BaSrTi4 (F-43m) by ML-r2SCAN -> shear modulus 16.9 GPa
Co2P2O7 (P-1), (001) surface, from the bulk band edges by ML-r2SCAN+U -> valence band maximum below the vacuum level 7.38 eV